# Neural-network predictions for materials that may not exist

ML-r2SCAN gives Ag14 Al6 Au3 Cd6 V3 (Ama2, #40) an imaginary dielectric function ε2 (interband only) at 0.5 eV of 93. ML-r2SCAN gives Al3 Rh2 Ru1 (P6₃/mmc, #194) an imaginary dielectric function ε2 (interband only) at 0.5 eV of 35. ML-r2SCAN predicts that As2 Fe3 Mn2 Ni1 (P4/mmm, #123) has an imaginary dielectric function ε2 (interband only) at 0.5 eV of 49. ML-r2SCAN predicts that Hf3 P1 Ru3 Sb2 (P-62m, #189) has an imaginary dielectric function ε2 (interband only) at 0.5 eV of 32. ML-r2SCAN predicts that P1 Sn1 Te2 Y4 (P2/m, #10) has an imaginary dielectric function ε2 (interband only) at 0.5 eV of 2.2. ML-r2SCAN gives Ba2 In1 Ir4 Sb3 (P-4m2, #115) an imaginary dielectric function ε2 (interband only) at 0.5 eV of 52. ML-r2SCAN predicts that Pd3 Sc2 (Cmcm, #63) has an imaginary dielectric function ε2 (interband only) at 0.5 eV of 67. ML-r2SCAN gives Ag1 Cu1 N2 Ni4 (Amm2, #38) an imaginary dielectric function ε2 (interband only) at 0.5 eV of 57. ML-r2SCAN gives Ga2 Ir1 La1 Mg1 (I-4m2, #119) an imaginary dielectric function ε2 (interband only) at 0.5 eV of 72. ML-r2SCAN gives C1 Sn2 Zr4 (P-62m, #189) an imaginary dielectric function ε2 (interband only) at 0.5 eV of 42. ML-r2SCAN predicts that Co2 Cu1 In3 Ni12 (P-3m1, #164) has an imaginary dielectric function ε2 (interband only) at 0.5 eV of 96. ML-r2SCAN gives Ge2 Pt6 Si1 (P-62m, #189) an imaginary dielectric function ε2 (interband only) at 0.5 eV of 21. ML-r2SCAN gives Cu6 Ir5 V1 (Cmmm, #65) an imaginary dielectric function ε2 (interband only) at 0.5 eV of 112. ML-r2SCAN gives Ba1 La3 Si2 (R-3c, #167) an imaginary dielectric function ε2 (interband only) at 0.5 eV of 27. ML-r2SCAN predicts that Hf1 Ir1 N3 Th1 (P2₁/m, #11) has an imaginary dielectric function ε2 (interband only) at 0.5 eV of 12. ML-r2SCAN predicts that CaAuIn2 (Cmcm) has an imaginary dielectric function ε2 (interband only) at 0.5 eV of 34.